- amorphous Ge22S61Te17: ML-r2SCAN+rVV10 (remark: a learned potential made the glass) Young modulus 14 GPa
- Se-Ga-Si glass (23 at.% Ga and 18 at.% Si, balance Se): ML-r2SCAN+rVV10 (remark: a learned potential made the glass) Young modulus 27 GPa
- Se-Ge-Te glass (33 at.% Ge and 21 at.% Te, balance Se): ML-r2SCAN+rVV10 (remark: a learned potential made the glass) Young modulus 18 GPa
- B:H glass (38 at.% H, 1.646 g/cm3): ML-r2SCAN+rVV10 (remark: a learned potential made the glass) Young modulus 113 GPa
- glassy Co-Ta-C-Mo (12 at.% Ta, 8 at.% C and 5 at.% Mo, balance Co): ML-DFT (r2SCAN) (remark: a learned potential made the glass; the modulus is about 15% above a fully relaxed glass's) Young modulus 167 GPa
- glassy Au-B-Al (12 at.% B and 9 at.% Al, balance Au): ML-DFT (r2SCAN) (remark: a learned potential made the glass; the modulus is about 15% above a fully relaxed glass's) Young modulus 69 GPa
- amorphous Hf63Si37 oxynitride with 8% N: ML-r2SCAN+rVV10 (remark: a learned potential made the glass) Young modulus 119 GPa
- amorphous W53Cu47 oxide: ML-r2SCAN+rVV10 (remark: a learned potential made the glass) Young modulus 45 GPa
- SiB₂.₅C₂₁.₅ glass: ML-DFT (r2SCAN) (remark: a learned potential made the glass; the modulus is about 15% above a fully relaxed glass's) Young modulus 221 GPa
- Se-Sb-Ge glass (23 at.% Sb and 18 at.% Ge, balance Se): ML-r2SCAN+rVV10 (remark: a learned potential made the glass) Young modulus 19 GPa
- Si₃₀Ca₁₂.₂O₂₈.₉N₂₈.₉ glass: ML-r2SCAN+rVV10 (remark: a learned potential made the glass) Young modulus 123 GPa
- Y₂₈.₄La₆.₅Hf₅.₇O₅₀.₅N₈.₉ glass: ML-r2SCAN+rVV10 (remark: a learned potential made the glass) Young modulus 105 GPa
- Ta-Al-Hf-Zr-O glass (cation ratio Ta:Al:Hf:Zr = 35:31:25:9): ML-r2SCAN+rVV10 (remark: a learned potential made the glass) Young modulus 125 GPa
- glassy Zr-Ga-Al (17 at.% Ga and 5 at.% Al, balance Zr): ML-DFT (r2SCAN) (remark: a learned potential made the glass; the modulus is about 15% above a fully relaxed glass's) Young modulus 82 GPa
- Ta-Ge-O glass (cation ratio Ta:Ge = 54:46): ML-r2SCAN+rVV10 (remark: a learned potential made the glass) Young modulus 74 GPa
- IGZO glass (Ga:Zn:In = 38:36:26): ML-r2SCAN+rVV10 (remark: a learned potential made the glass) Young modulus 102 GPa